Machine-learning estimates, not calculations

ML-predicted r2SCAN+rVV10 gives Na(110) on top of SrPd₅(0001) a work of interfacial separation of 2.1 J m⁻².